Formula	Symmetry	Case	Method	Remark	Result
orthorhombic Cs₂Ag₂GeTe₄	Ibam, #72	-	ML-r²SCAN+rVV10	-	energy of formation -0.58 eV/atom
interface of In₀.₁₂₅Ga₀.₈₇₅As₀.₁₈₇₅Sb₀.₈₁₂₅ with Zn₀.₁₂₅Cd₀.₈₁₂₅Mg₀.₀₆₂₅Se on a (001) GaSb substrate	-	-	ML-HSE06 with spin–orbit coupling	this method failed a lab check	electron barrier from the first layer into the second -0.25 eV
amorphous Ta59Ir41 oxide	-	-	ML-r²SCAN+rVV10	a learned potential made the glass	density 7.83 g/cm³
rhombohedral Rb₆YSn₃(0001) slab	R3̄m, #166	-	ML-DFT-r2SCAN	-	surface energy 0.17 J/m2
Eu2ON	C2/c	-	ML-DFT-r2SCAN	-	shear modulus 62 GPa
monolayer ZrS2 on ZrTe2	-	-	ML-r²SCAN+rVV10 with HSE06 band edges	this method failed a lab check	electron barrier 0.27 eV
amorphous SiO2/HfO2 with an oxide layer of 75% Sn and 25% Al	-	-	ML-DFT-r2SCAN	a learned potential made the glass; this method failed a lab check; the HfO2 is largely crystalline	threshold shift 0.023 V
hexagonal Al	P6₃/mmc, #194	La in dilute solid solution	ML-DFT-r2SCAN	-	heat of solution from its element 0.24 eV
interface of Ge₀.₉₃₇₅Si₀.₀₆₂₅ with Ga₀.₃₁₂₅Al₀.₆₈₇₅P on a (001) ZnSe substrate	-	-	ML-HSE06 with spin–orbit coupling	this method failed a lab check	electron barrier from the first layer into the second -0.25 eV
orthorhombic Sr₃RhZn	Pmmn, #59	-	ML-r²SCAN, from the Fermi surface	-	mean plasma frequency 2.89 eV
orthorhombic Sr₂Ge	Pnma, #62	point defect Srᵢ	ML-DFT-HSE06	further charges may be stable	transition level above valence band (+1/0) 0.77 eV
monoclinic Nd₂Nb₃Si₄	P2₁/c, #14	-	ML-DFT-r2SCAN	-	shear modulus 90 GPa